According to ML-r²SCAN, a (001)-oriented surface of Ba2O(O2) (#141) has an ionization energy of 3.56 eV.

At the ML-r2SCAN+D3 level, amorphous As38Ge19Se29Te14 (remark: a learned potential made the glass) shows a per-atom formation energy of 0.00 eV/atom.

At the ML-r²SCAN level, Sr2TcO4 (#139) shows a valence-band hole effective mass of 1.76 m₀.

At the ML-r2SCAN+rVV10 level, a stack of two ScHCl monolayers (remark: this method failed a lab check) shows a work of separation of 0.232 J/m2.